Output of a DFT surrogate for materials that may not exist:

compound; space group; theory; lowest plasmon [eV]
Ni12Ga11Zn6Al6; C2/m; ML-r2SCAN; 15.4